Estimates, from a fitted model

Panel (b): Sn3Bi4O12 (space group I-43d, No. 220), room-temperature ML-estimated coefficient of linear thermal expansion 0.6 10⁻⁶/K.
Panel (b): Mn0.97Mg0.02Ca0.01Ge0.15Si0.85O3, room-temperature ML-estimated coefficient of linear thermal expansion 7.7 10⁻⁶/K.